Surrogate-model predictions for real and hypothetical materials (not first-principles results)

ML-r2SCAN meta-GGA predicts that a neutral Sr vacancy in SrAg4Sn2 in I4/mcm (Sr-rich) has a formation energy of 3.0 eV.
ML-r2SCAN with hybrid band edges predicts that GaN with an a-Y$_{0.6}$Mg$_{0.4}$O$_{1.3}$ overlayer (remark: a learned potential made the glass; this method failed a lab check) has an electron barrier of 1.3 eV.
ML-B3LYP gives MgAg2Bi2SO4 in P21/m (remark: without LO-TO splitting) a highest zone-center phonon frequency of 593 cm⁻¹.
ML-r2SCAN+rVV10 gives CdIn2SiP4 in P6mm a mean linear thermal expansion at 300 K of 5 ppm/K.
ML-r2SCAN+U+rVV10 predicts that Fr$_{2}$VCl$_{6}$ in No. 139 has a hole mass of 6 m_e.
ML-r2SCAN+rVV10 gives monolayer GeSe on Ca2N a unrelaxed work of separation of 2.3 J/m².
ML-r2SCAN+rVV10 gives C$_{8}$H$_{17}$Cl$_{4}$N$_{3}$O$_{4}$Sn in No. 46 a hole mass of 10 m_e.
ML-r2SCAN with hybrid band edges gives SiGe with an a-La$_{0.8}$Ga$_{0.2}$O$_{1.5}$ overlayer (remark: a learned potential made the glass; this method failed a lab check) an electron barrier of 2.1 eV.
ML-r2SCAN+rVV10 predicts that CuZn(110) on SiC(10−10) (4H structure) (remark: this method failed a lab check) has a work of separation of 2.7 J/m².
ML-r2SCAN meta-GGA predicts that Ti$_{3}$Al$_{2}$Zn$_{3}$In$_{2}$Cu$_{2}$ in No. 121 has a shear modulus of 60 GPa.
ML-r2SCAN meta-GGA gives Nb$_{6}$NiIrRh in No. 71 a plasma frequency of 4.0 eV.
ML-r2SCAN+rVV10 predicts that CuHgSb$_{4}$F$_{24}$ in No. 148 has a hole mass of 37 m_e.
ML-r2SCAN meta-GGA predicts that SrCe$_{2}$H$_{6}$ in No. 164 has a shear modulus of 37 GPa.
ML-r2SCAN+rVV10 predicts that TlTe in No. 146 (at 300 K) has an isotopically pure lattice thermal conductivity of 0.3 W/(m K).
ML-r2SCAN meta-GGA gives a neutral Ni vacancy in HgNi5O6 in C2/m (Ni-rich) a formation energy of 2.5 eV.
ML-r2SCAN+U predicts that Ca$_{3}$MgV$_{6}$As$_{2}$O$_{24}$ in No. 121 has a hole mass of 10 m_e.
ML-r2SCAN+rVV10 gives the Hf(0001)/single-layer WSSe (S side down) contact a unrelaxed work of separation of 2.7 J/m².
ML-r2SCAN+D3 predicts that amorphous gallium-germanium-antimony-selenium (25 at.% Ga, 19 at.% Ge, 12 at.% Sb and 44 at.% Se) (remark: a learned potential made the glass) has a formation energy of -0.3 eV/atom.
ML-r2SCAN+U gives a (01$\bar{2}$)-oriented surface of CaFe$_{4}$O$_{5}$ in No. 2 an ionization potential of 3.3 eV.
ML-r2SCAN meta-GGA gives La$_{2}$Te$_{3}$ in No. 2 an estimated band gap of 1.4 eV.
ML-r2SCAN meta-GGA predicts that a neutral I vacancy in CuBiI4 in C2/c (I-rich) has a formation energy of 2.0 eV.
ML-HSE06 + SOC predicts that the CdTe/CdSe$_{0.125}$Te$_{0.875}$ heterojunction, pseudomorphic on ZnTe(001) (remark: this method failed a lab check) has an electron barrier from the first layer into the second of -0.2 eV.
ML-r2SCAN meta-GGA predicts that a neutral Si vacancy (VSi) in Mg$_{3}$Si$_{4}$ in No. 136 (Si-rich) has a formation energy of 0.6 eV.
ML-r2SCAN meta-GGA predicts that the ZnS(110)–Mg$_{2}$La interface has an interface energy of -2.2 J/m².